Estimated by a model fitted to DFT

Within ML-r2SCAN+rVV10, P63/mmc Ti(10-10) on I4/mcm Co2B(211) is found to have a work of separation of 5.3 J/m^2.
Pnma NdBO3(100) on Fm-3m LaN(100) was studied in ML-r2SCAN+rVV10, where its work of separation equals 1 J/m^2.
Within ML-r2SCAN+rVV10, a Mg(0001) [P6_3/mmc]/HfMo2(100) [Fd-3m] stack is found to have a work of separation of 2.7 J/m^2.
Within ML-r2SCAN+rVV10, a PbF2(110) [Fm-3m]/Cu2CdGeSe4(001) [I-42m] stack is found to have a work of separation of 0.3 J/m^2.
Within ML-r2SCAN+rVV10, P63/mcm Zr5Al3C(10-10) on P63/mmc Ta2GaC(0001) is found to have a work of separation of 4.3 J/m^2.
Within ML-r2SCAN+rVV10, a Co(100) [Fm-3m]/BaNb2O6(010) [C222_1] stack (remark: this method failed a lab check: work of separation) is found to have a work of separation of 0.8 J/m^2.
a BaNiO3(10-10) [P6_3/mmc]/RbTmS2(10-14) [R-3m] stack was studied in ML-r2SCAN+rVV10, where its work of separation equals 0.6 J/m^2.
a ThN(100) [Fm-3m]/Fe4N(100) [Pm-3m] stack was studied in ML-r2SCAN+rVV10, where its work of separation equals 3.3 J/m^2.
Within ML-r2SCAN+rVV10, a Bi2Te2S(0001) [R-3m]/CuSbS2(100) [Pnma] stack is found to have a work of separation of 0.3 J/m^2.
a TmTl(100) [Pm-3m]/ZnSnF6(11-20) [R-3] stack was studied in ML-r2SCAN+rVV10 (remark: this method failed a lab check: work of separation), where its work of separation equals 4.4 J/m^2.
the Sn(100)/trigonal boria-type B2O3(01−11) interface was studied in ML-r2SCAN+rVV10 (remark: this method failed a lab check: a work of adhesion's change between two substrates), where its work of separation equals 0.3 J/m^2.
Within ML-r2SCAN+rVV10, a NbSe3(001) [P2_1/m]/Ni3Se2(11-20) [R32] stack is found to have a work of separation of 1.8 J/m^2.
a TiN(100) [Fm-3m]/SnF4(001) [I4/mmm] stack was studied in ML-r2SCAN+rVV10 (remark: this method failed a lab check: work of separation), where its work of separation equals 1.1 J/m^2.
Within ML-r2SCAN+rVV10, a CsF(110) [Fm-3m]/MgTe2O5(110) [Pbcn] stack is found to have a work of separation of 0.7 J/m^2.
a ZnO(10-10) [P6_3mc]/ZrO2(001) [P4_2/nmc] stack was studied in ML-r2SCAN+rVV10, where its work of separation equals 1.4 J/m^2.
a NaYS2(0001) [R-3m]/LaNbO4(22-1) [C2/c] stack was studied in ML-r2SCAN+rVV10, where its work of separation equals 0.5 J/m^2.
Pm-3m LaCd(100) on Fm-3m MgO(100) was studied in ML-r2SCAN+rVV10 (remark: this method failed a lab check: work of separation), where its work of separation equals 0.5 J/m^2.
a VIr3(110) [Pm-3m]/ScPt3(100) [Pm-3m] stack was studied in ML-r2SCAN+rVV10, where its work of separation equals 5 J/m^2.
Within ML-r2SCAN+rVV10, a NiAl(110) [Pm-3m]/CrSb(0001) [P6_3/mmc] stack is found to have a work of separation of 2.2 J/m^2.
a TmIn3(111) [Pm-3m]/NbBO4(100) [I4_1/amd] stack was studied in ML-r2SCAN+rVV10 (remark: this method failed a lab check: work of separation), where its work of separation equals 1.7 J/m^2.
I4/mmm Y2BiO2(001) on I4/mcm Hf2Ge(101) was studied in ML-r2SCAN+rVV10, where its work of separation equals 2 J/m^2.
a Zn(0001) [P6_3/mmc]/Gd2BiO2(101) [I4/mmm] stack was studied in ML-r2SCAN+rVV10, where its work of separation equals 0.8 J/m^2.
a ScGe(111) [Cmcm]/Ga2Te5(121) [I4/m] stack was studied in ML-r2SCAN+rVV10 (remark: this method failed a lab check: work of separation), where its work of separation equals 1.1 J/m^2.
Within ML-r2SCAN+rVV10, an YbIn(111) [Pm-3m]/Al(111) [Fm-3m] stack is found to have a work of separation of 1.6 J/m^2.